Machine-learning estimates, not calculations

[ML-estimated HSE] monoclinic hafnium dioxide in No. 14, pair made of carbon substituting for oxygen and lithium substituting for hafnium (CO–LiHf): binding energy (positive if they attract) (C_O(+4) + Li_Hf(-3) → C_O–Li_Hf(+1)) = 4.69 eV